These calculated values have been blurred a little, so none is exact

According to approximate HSE06, substitutional zirconium on the aluminum sublattice beside substitutional gallium on the aluminum sublattice in wurtzite AlN has a fixed-charge binding energy (q = -1) of -0.3 eV.

According to approximate r2SCAN, Sb_int with charge +3 in SnO2 (rutile) has an energy barrier for diffusion (excluding formation) (along [1 -1 0]) of 1.57 eV.

At the approximate HSE06 level, nitrogen at an oxygen site next to a missing aluminum atom in α-Al2O3 (remark: N_O–v_Al(+2) can rearrange into a lower defect; N_O–v_Al(+1) can rearrange into a lower defect; N_O–v_Al can rearrange into a lower defect) shows a transition level below conduction band (+2/+1) of 5.27 eV.

At the approximate HSE06 level, a copper interstitial beside silicon at a hafnium site in monoclinic HfO2 (P21/c) shows a +1/0 thermodynamic level below the CBM of 1.39 eV.

At the approximate HSE06 level, iron at a gallium site in wurtzite GaN (P63mc) shows an energy of the 0/-1 transition above the valence band top of 2.75 eV.

According to approximate HSE06, the Al_Si-Ge_Si pair in 4H-SiC has a 0/-1 charge-state transition energy above the VBM of 0.64 eV.

At the approximate HSE06 level, Ti on In's site next to Zn on In's site in bixbyite In2O3 (remark: the host may rearrange around Ti_In–Zn_In(+2); the host may rearrange around Zn_In(+1)) shows a binding energy of the complex formed via Ti_In(+1) + Zn_In(+1) → Ti_In–Zn_In(+2) of -0.12 eV.

According to approximate HSE06, B on Si's site next to a vacancy of N in orthorhombic Si2N2O (remark: B_Si–v_N can rearrange into a lower defect; v_N(0) can rearrange into a lower defect; v_N can rearrange into a lower defect) has a binding energy with the Fermi level at mid-gap of 2.29 eV.

At the approximate HSE06 level, a S_O substitution next to a S_O substitution in B4 ZnO shows a +2/0 thermodynamic level (from VBM) of 0.97 eV.

At the approximate HSE06 level, a nearest-neighbor pair of the Ga vacancy and Zn in place of one Ga atom in InGaZnO4 (P2/m) (an ordered alloy) (remark: the host may rearrange around Zn_Ga–v_Ga(0); the host may rearrange around v_Ga(0); v_Ga can rearrange into a lower defect) shows a binding energy in the neutral charge state of 1.05 eV.

According to approximate HSE06, substitutional Li on the Mg site in the first coordination shell of substitutional Sc on the Mg site in rock-salt MgO has a defect-pair binding energy for Li_Mg(0) + Sc_Mg(+1) → Li_Mg–Sc_Mg(+1) of 0.29 eV.

At the approximate HSE06 level, the first-neighbour pair formed by a vacancy left by a missing O atom and a vacancy on the O sublattice in monoclinic ZrO2 (P21/c) shows a fixed-charge binding energy (q = +4) of -0.82 eV.

According to approximate HSE06, an interstitial Li atom as a nearest neighbour of substitutional Pt on the Si site in silicon (remark: at or just beyond a band edge in HSE06) has a ε(+2/+1) above the valence band maximum of 0.72 eV.

According to approximate HSE06, the F_O-V_Hf pair in zircon-type HfSiO4 (remark: F_O–v_Hf(-5) has rearranged away from the named sites; the host may rearrange around F_O–v_Hf(-5); F_O–v_Hf(-5) may not be converged) has a -3/-5 charge-state transition energy above the VBM of 7.25 eV.

At the approximate HSE06 level, the nearest-neighbour configuration of substitutional B on the Be site and B on the Be sublattice in wurtzite BeO (P63mc) shows a defect-pair binding energy for B_Be(+1) + B_Be(+1) → B_Be–B_Be(+2) of -0.99 eV.

According to approximate HSE06, substitutional Ga on the Si site directly beside C at a site normally held by O in low quartz (SiO2) (remark: C_O–Ga_Si(-3) may not be converged; C_O–Ga_Si can rearrange into a lower defect) has a (-2/-3) level measured from the valence band maximum of 6.46 eV.

According to approximate HSE06, substitutional Ge on the C sublattice next to interstitial C in diamond (C) (remark: Ge_C–C_i(-2) may not be converged) has a binding energy (attraction positive) for Ge_C(0) + C_i(-2) → Ge_C–C_i(-2) of 2.72 eV.

According to approximate HSE06, a H interstitial in hexagonal La2O3 has a transition level for +1/-1 relative to the VBM of 3.62 eV.